Estimated by a model fitted to DFT

At the ML-predicted r2SCAN+rVV10 level, La(001) on GaPO4(01−12) (berlinite structure) (remark: this method failed a lab check: a work of adhesion's change between two substrates) shows a work of separation of 2.24 J m⁻².